Crystal  Theory  Remark  Interfacial work of separation [J m-2]
Immm RbO(011) on Ibam Na3AgO2(001)  ML-r2SCAN+rVV10  this method failed a lab check  0.48
Fm3̄m Au(110) deposited on Fm3̄m Tl₂PtCl₆(100)  ML-r2SCAN+rVV10  this method failed a lab check  0.46